1. Rh2S (space group C2/m): ML-r²SCAN+rVV10 shear modulus G 65 GPa
2. amorphous B$_{26}$Al$_{7.2}$Sc$_{6.8}$O$_{60}$: ML-r2SCAN (remark: a learned potential made the glass) static dielectric constant ε$_{0}$ 6.39